Learned estimates of DFT results for known or invented materials (not calculations):

When V3Pd on diamond(111) is calculated with ML-r²SCAN with HSE06 band edges (remark: this method failed a lab check), the electron barrier is 3.80 eV. We ran ML-r²SCAN+rVV10 on two-layer (OsO)2SeO4 (remark: this method failed a lab check) and found that its work of separation is 0.462 J/m².